La2PbSe4 (space group I-42d) by ML-r2SCAN+rVV10 -> hole mass 0.98 m_e
NaHMoO4 (space group P21/c) by ML-DFT (r2SCAN) -> hole mass 12.7 m_e
RbLi2InF6 (space group R-3) by ML-r2SCAN+rVV10 -> hole mass 11.3 m_e
MgSbO2Cl (space group C2/m) by ML-r2SCAN+rVV10 -> hole mass 2.06 m_e